Within an ML model of a learned potential, melt-quenched amorphous Ga9Ge27Te16Se48 (at.%) is found to have a ρ_mass of 4.6 g/cc.
Within an ML model of a learned potential, amorphous Ge51As25Se12Au12 is found to have a ρ_mass of 5.1 g/cc.
melt-quenched amorphous Al2O3–SrO–SiO2 (63.9 mol% Al2O3, 19.7 mol% SrO, 16.4 mol% SiO2) was studied in an ML model of a learned potential, where its ρ_mass equals 3.1 g/cc.
Within an ML model of a learned potential, melt-quenched amorphous (SiO2)0.658(Al2O3)0.266(SrO)0.076 is found to have a ρ_mass of 2.6 g/cc.